{"formula": "Fe2UTeO8", "sg": "P21/c", "xc": "ML-DFT-r2SCAN", "low-frequency dielectric constant": 22.8}
{"formula": "MgCoO3", "sg": "Fddd", "xc": "ML-DFT-r2SCAN", "low-frequency dielectric constant": 12.8}
{"formula": "Ca4Sb2O9", "sg": "P63/m", "xc": "ML-DFT-r2SCAN", "low-frequency dielectric constant": 11.7}
{"formula": "Na2Cr2NpS6", "sg": "Pnnm", "xc": "ML-DFT-r2SCAN", "low-frequency dielectric constant": 12.1}
{"formula": "Rb21Sc2SnBr7O12", "sg": "Pnma", "xc": "ML-r²SCAN and r²SCAN+rVV10", "low-frequency dielectric constant": 7.6}
{"formula": "K3LiZr3S8", "sg": "R-3m", "xc": "ML-DFT-r2SCAN", "low-frequency dielectric constant": 23.2}
{"formula": "Ni4B2S6O25", "sg": "P-3", "xc": "ML-r²SCAN+U, with HSE06's ε∞", "low-frequency dielectric constant": 5.82}
{"formula": "potassium hexabromotellurate(IV)", "sg": "P21/c", "xc": "ML-r²SCAN and r²SCAN+rVV10", "low-frequency dielectric constant": 7.4}
{"formula": "Ag2ZrTeO6", "sg": "R3", "xc": "ML-DFT-r2SCAN", "low-frequency dielectric constant": 13.6}
{"formula": "BiZn2O2(PO4)", "sg": "Pnma", "xc": "ML-DFT-r2SCAN", "low-frequency dielectric constant": 14.9}
{"formula": "barium triselenide", "sg": "P-421m", "xc": "ML-r²SCANh", "low-frequency dielectric constant": 13.2}
{"formula": "Rb3Ac2AuS4", "sg": "R-3m", "xc": "ML-r²SCAN+rVV10", "low-frequency dielectric constant": 10.4}